Machine-learning estimates, not calculations

Diffusion of interstitial B in YAG (Ia-3d, No. 230) (garnet, q=-1) was studied in ML-DFT-HSE06, where its migration barrier equals 1.32 eV. Within ML-predicted DFT-HSE06, migration of the C(O)–V(O) pair in beryllium oxide (P6₃mc, No. 186) (wurtzite, q=-2) is found to have a migration barrier of 5.29 eV. Migration of the F(C)–V(C) pair in silicon carbide (P6₃mc, No. 186) (4H, q=+1) was studied in ML-predicted DFT-r2SCAN, where its migration barrier equals 3.71 eV. Migration of the Se(Te)–V(Te) pair in zinc telluride (F-43m, No. 216) (zinc-blende, q=0) was studied in ML-DFT-HSE06, where its migration barrier equals 2.05 eV. Within ML-estimated DFT-r2SCAN, migration of the S(O)–V(O) pair in yttrium oxide (Ia-3, No. 206) (bixbyite, q=0) is found to have a migration barrier of 2.4 eV. Within estimated DFT-r2SCAN, diffusion of interstitial Co in alumina (R-3c, No. 167) (corundum, q=0) is found to have a migration barrier of 1.7 eV. Migration of the Sb(Si)–V(Si) pair in cobalt disilicide (Fm-3m, No. 225) (fluorite-type) was studied in surrogate DFT-r2SCAN, where its migration barrier equals 2.15 eV. Within ML-estimated DFT-r2SCAN, migration of the Al(Zr)–V(Zr) pair in zirconia (P2₁/c, No. 14) (monoclinic, q=-5) is found to have a migration barrier of 2.57 eV. W migration by the interstitial mechanism in Ga2O3 (C2/m) (β-phase, charge +4) was studied in estimated DFT-r2SCAN, where its migration barrier equals 1.31 eV. Migration of the Ni(B)–V(B) pair in boron arsenide (F-43m, No. 216) (zinc-blende, q=0) was studied in ML-predicted DFT-HSE06, where its migration barrier equals 3.49 eV. Within ML-predicted DFT-HSE06, migration of the N(O)–V(O) pair in indium oxide (Ia-3, No. 206) (bixbyite, q=+3) is found to have a migration barrier of 1.59 eV. Within ML-predicted DFT-HSE06, diffusion of interstitial Br in zinc oxide (P6₃mc, No. 186) (wurtzite, q=+3) is found to have a migration barrier of 1.03 eV.